Machine-learning estimates, not calculations

According to ML-estimated HSE06, a complex of N in place of one O atom and a Hf vacancy in polar orthorhombic HfO2 (remark: shallow levels aren't counted) has a (-1/-3) level measured from the valence band maximum of 2.95 eV.